{"formula": "Be2SSe2Zn", "sg": "Imm2", "case": "temperature: 300", "xc": "ML-r²SCAN", "mean κ_lat at 300 K with no phonon–isotope scattering (r2SCAN phonon BTE) [W m⁻¹ K⁻¹]": 27.9}